Neural-network predictions for possibly hypothetical materials.

When Cu1 Pt4 Rh5 in P4/mmm, tetragonal is calculated with ML-LDA, the formation energy from the elements is -0.03 eV atom⁻¹. When a Mg-on-In substitution (MgIn) in indium(III) oxide in R-3c, rhombohedral is calculated with ML-HSE06 (remark: further charges may be stable), the (0/-1) defect level above the top of the valence band is 0.71 eV. We ran ML-r2SCAN on melt-quenched amorphous Ag$_{26}$Te$_4$Se$_{70}$ (remark: a learned potential made the glass) and found that its zero-frequency dielectric constant is 20.8. When the Ge1 Mn1 Rb2 S4(0 1 0) surface in Pmn2$_1$, orthorhombic is calculated with ML-r2SCAN, the ionisation energy is 3.96 eV.